These calculated values have been blurred a little, so none is exact

{"formula": "IGZO (InGaZnO4)", "sg": "P2/m, monoclinic", "case": "Na interstitial migration, ordered crystalline, charge state +1", "xc": "approximate HSE06", "migration energy along [0 1 0] [eV]": 0.2}
{"formula": "rhombohedral lanthanum aluminate", "sg": "R-3c, rhombohedral", "case": "complex of Si substituting for Al and a missing La atom", "xc": "approximate HSE06", "pairing energy (Fermi energy at mid-gap, > 0 is attractive) [eV]": -0.05}
{"formula": "gallium phosphide (GaP)", "sg": "F-43m, cubic", "case": "As interstitial migration, zinc-blende, charge state -1", "xc": "approximate r2SCAN", "Em (3D) [eV]": 1.11}
{"formula": "zinc-blende GaSb", "sg": "F-43m", "case": "Ga on Sb's site next to a vacancy of Sb", "xc": "approximate HSE06", "remark": "Ga_Sb–v_Sb(0) may not be converged; Ga_Sb–v_Sb can rearrange into a lower defect; Ga_Sb(0) may not be converged; v_Sb can rearrange into a lower defect", "pairing energy (neutral defects, > 0 is attractive) [eV]": 0.71}
{"formula": "hexagonal gallium nitride", "case": "complex of Li substituting for Ga and Si substituting for Ga", "xc": "approximate HSE06", "ε(0/1-) − Ev [eV]": 0.28}
{"formula": "ordered Hf0.5Zr0.5O2", "sg": "Pc, monoclinic", "case": "complex of a missing Zr atom and the H interstitial, ordered alloy phase", "xc": "approximate HSE06", "remark": "the host may rearrange around v_Zr–H_i(+2); a lower state of v_Zr–H_i(+2) may be missing; v_Zr(0) can rearrange into a lower defect; the host may rearrange around v_Zr(0); v_Zr can rearrange into a lower defect", "pairing energy ((v_Zr–H_i)^{2+} formed from v_Zr^{0} + H_i^{1+} + h⁺, > 0 is attractive) [eV]": 1.06}
{"formula": "baddeleyite-type hafnium oxide", "case": "complex of C substituting for O and the Li interstitial", "xc": "approximate HSE06", "pairing energy ((C_O–Li_i)^{0} formed from C_O^{1-} + Li_i^{1+}, > 0 is attractive) [eV]": 0.81}
{"formula": "corundum (alumina)", "case": "complex of Ge substituting for Al and La substituting for Al", "xc": "approximate HSE06", "Ec − ε(3+/2+) [eV]": 8.01}
{"formula": "α-quartz silica", "case": "B substituting for Si", "xc": "approximate HSE06", "ε(0/1-) − Ev [eV]": 1.9}
{"formula": "SiGe", "sg": "F-43m", "case": "Ga migration by the interstitial mechanism, ordered zinc-blende, charge +1", "xc": "approximate HSE06", "Em (3D) [eV]": 1.13}
{"formula": "boron nitride (BN)", "sg": "F-43m, cubic", "case": "complex of C substituting for B and C substituting for N", "xc": "approximate HSE06", "pairing energy ((C_B–C_N)^{1+} formed from C_B^{1+} + C_N^{0}, > 0 is attractive) [eV]": 1.2}
{"formula": "4H-silicon carbide", "case": "complex of As substituting for Si and Be substituting for Si", "xc": "approximate HSE06", "remark": "at or just beyond a band edge in HSE06", "ε(1+/0) − Ev [eV]": -0.08}
{"formula": "wurtzite ZnO", "sg": "P63mc", "case": "vacancy of O next to interstitial H", "xc": "approximate HSE06", "remark": "the atom fills the vacancy", "pairing energy (Fermi energy at mid-gap, > 0 is attractive) [eV]": 0.12}
{"formula": "zinc telluride (ZnTe)", "sg": "F-43m, cubic", "case": "F interstitial migration, zinc-blende, charge state -1", "xc": "approximate r2SCAN", "Em (3D) [eV]": 0.82}
{"formula": "zinc selenide (ZnSe)", "sg": "F-43m, cubic", "case": "Zn-vacancy-assisted migration of Zn-site Al, zinc-blende, charge state -1", "xc": "approximate HSE06", "Em (3D) [eV]": 1.15}
{"formula": "silicon-I", "case": "Al-vacancy complex", "xc": "approximate HSE06", "pairing energy ((Al_Si–v_Si)^{0} formed from Al_Si^{1-} + v_Si^{1+}, > 0 is attractive) [eV]": 1.43}
{"formula": "hafnium silicate (HfSiO4)", "sg": "I4_1/amd, tetragonal", "case": "Ni interstitial migration, zircon-type, charge state 0", "xc": "approximate r2SCAN", "migration energy along [0 0 1] [eV]": 0.13}
{"formula": "alpha-quartz germanium dioxide", "case": "complex of P substituting for Ge and a missing Ge atom", "xc": "approximate HSE06", "remark": "P_Ge–v_Ge(-3) may not be converged; P_Ge–v_Ge can rearrange into a lower defect; the host may rearrange around P_Ge(-1); v_Ge(-4) may not be converged; v_Ge can rearrange into a lower defect", "pairing energy (Fermi energy at the conduction band edge, > 0 is attractive) [eV]": 2.35}
{"formula": "BeO", "sg": "P63mc", "case": "In migration by the interstitial mechanism, wurtzite, charge +3", "xc": "approximate r2SCAN", "remark": "In r2SCAN a form with the displaced host atom further from the guest, or the host further rearranged, lies up to 0.2 eV below the lowest compact form", "Em in the (0 0 1) plane [eV]": 2.71}
{"formula": "monoclinic ZrO2", "sg": "P21/c", "case": "Ca on Zr's site next to N on O's site", "xc": "approximate HSE06", "remark": "the host may rearrange around Ca_Zr–N_O(0); Ca_Zr–N_O(-1) has rearranged away from the named sites; the host may rearrange around Ca_Zr–N_O(-1)", "ε(0/1-) − Ev [eV]": 2.32}
{"formula": "w-aluminum nitride", "case": "complex of Ge substituting for Al and Zr substituting for Al", "xc": "approximate HSE06", "remark": "the host may rearrange around Ge_Al–Zr_Al(-2)", "ε(1-/2-) − Ev [eV]": 5.5}
{"formula": "zircon-type ZrSiO4", "case": "complex of La substituting for Zr and N substituting for O", "xc": "approximate HSE06", "Ec − ε(1-/2-) [eV]": 3.42}
{"formula": "2H-WS2", "sg": "P63/mmc", "case": "vacancy of W next to interstitial H", "xc": "approximate HSE06", "ε(1-/2-) − Ev [eV]": 1.21}
{"formula": "zinc-blende gallium arsenide", "sg": "F-43m, cubic", "case": "complex of Cu substituting for Ga and Te substituting for As", "xc": "approximate HSE06", "pairing energy (Fermi energy at mid-gap, > 0 is attractive) [eV]": 1}